Calculated results with some random noise added

N at the C position complexed with B at the C position in 4H-CSi was studied in approximate hybrid DFT (HSE06), where its pairing energy (> 0 is attractive) for p-type limit, EF = Ev equals 0.51 eV.

Within approximate hybrid DFT (HSE06), Ta at the Hf position complexed with La at the Hf position in m-HfO2 is found to have a pairing energy (> 0 is attractive) for La_Hf^- + Ta_Hf^- ⇌ (La_Hf–Ta_Hf)^2- of -0.25 eV.

Sr on Hf's site next to Y on Zr's site in HfZrO4 [Pc] (an ordered alloy) was studied in approximate hybrid DFT (HSE06) (remark: the host may rearrange around Sr_Hf–Y_Zr(+1); the host may rearrange around Sr_Hf(+2)), where its pairing energy (> 0 is attractive) for Sr_Hf^2+ + Y_Zr^- ⇌ (Sr_Hf–Y_Zr)^+ equals 0.47 eV.